Estimates from a network trained on simulations:

Q: What does ML-r2SCAN meta-GGA give for Al19Nd2Sc4Ti3 in P4/mmm?
A: The bulk modulus B_0 is 92 GPa.

Q: What does ML-r2SCAN meta-GGA give for ordered BiIn0.5Ga0.5O3 in P21/c?
A: The estimated E_g is 3.16 eV.

Q: What does ML-HSE06 hybrid DFT give for N replacing S in Hf2S6Ti in C2/m (remark: further charges may be stable)?
A: The (-/0) level relative to the valence band maximum is 0.00 eV.

Task: estimate the ML-r2SCAN meta-GGA result for a dilute Sn solute in Pt in Im-3m.
Answer: E_sol relative to the pure solute element -1.42 eV

Task: estimate the ML-HSE06 hybrid DFT result for PtPMo4 in I41md.
Answer: estimated E_g 0.00 eV

Q: What does ML-r2SCAN meta-GGA give for amorphous Ni96P4 oxide (remark: a learned potential made the glass)?
A: The static dielectric constant is 11.9.

Q: What does ML-r2SCAN+rVV10 give for the (001) surface of Cd14SnSe16 in Pma2?
A: The valence band maximum below the vacuum level is 5.79 eV.

Task: estimate the ML model of a dielectric-dependent hybrid + SOC result for β-In0.25Ga1.75O3/β-Al0.75In0.5Ga0.75O3 on β-Al0.5Ga1.5O3(010) (remark: this method failed a lab check).
Answer: VBM of β-In0.25Ga1.75O3 relative to β-Al0.75In0.5Ga0.75O3 -0.09 eV